These calculated values have been blurred a little, so none is exact

When a pair made of the fluorine interstitial and lanthanum at the hafnium position in monoclinic HfO2 is calculated with approximate HSE (remark: F_i can rearrange into a lower defect), the binding energy (positive if they attract) (Fermi level at mid-gap) is 0.61 eV.